Machine-learning estimates for possibly hypothetical materials (not calculations)

With ML-r²SCAN+rVV10 with HSE06 band edges, we obtain for P-3m1 Sc2C(0001) on Pm-3m BaZrO3(100) (remark: this method failed a lab check) a p-SBH of 4.46 eV.
With ML-r²SCAN+rVV10 with HSE06 band edges, we obtain for a hexagonal PdTe(10-10) contact on orthorhombic CaTiO3(010) (remark: this method failed a lab check) a p-SBH of 2.67 eV.
With ML-r²SCAN+rVV10 with HSE06 band edges, we obtain for a tetragonal MoSi2(101) contact on cubic MgSc2S4(110) (remark: this method failed a lab check) a p-SBH of 2.20 eV.
With ML-r²SCAN+rVV10 with HSE06 band edges, we obtain for a cubic HfW2(100) contact on orthorhombic Ba2ZnAs2(010) (remark: this method failed a lab check) a p-SBH of 0.93 eV.
Calculations on a cubic Pd(110) contact on orthorhombic ScAlN2(100) [wurtzite (11-20)] with ML-r²SCAN+rVV10 with HSE06 band edges (remark: this method failed a lab check) yield a p-SBH of 1.59 eV.
Calculations on a cubic TiN(100) contact on monoclinic Li3TaO4(001) with ML-r²SCAN+rVV10 with HSE06 band edges (remark: this method failed a lab check) yield a p-SBH of 4.70 eV.
Calculations on a cubic PtAl(111) contact on rhombohedral ZnPdF6(01-12) with ML-r²SCAN+rVV10 with HSE06 band edges (remark: this method failed a lab check) yield a p-SBH of 3.16 eV.
With ML-r²SCAN+rVV10 with HSE06 band edges, we obtain for P42/mnm TaO2(100) on P21/m TiS3(10-1) (remark: this method failed a lab check) a p-SBH of 0.70 eV.
Calculations on a hexagonal Nb4AlC3(0001) contact on cubic SrS(100) with ML-r²SCAN+rVV10 with HSE06 band edges (remark: this method failed a lab check) yield a p-SBH of 3.24 eV.
With ML-r²SCAN+rVV10 with HSE06 band edges, we obtain for a cubic Pd3Sn(100) contact on cubic MgO(100) (remark: this method failed a lab check) a p-SBH of 2.82 eV.
With ML-r²SCAN+rVV10 with HSE06 band edges, we obtain for a cubic ZrRu(100) contact on cubic CaO(100) (remark: this method failed a lab check) a p-SBH of 3.72 eV.
With ML-r²SCAN+rVV10 with HSE06 band edges, we obtain for a cubic ZrC(100) contact on cubic MgS(100) (remark: this method failed a lab check) a p-SBH of 1.79 eV.